## AlZn₃ (Pmmn)
ML-r2SCAN meta-GGA results
predicted electronic band gap: 0.00 eV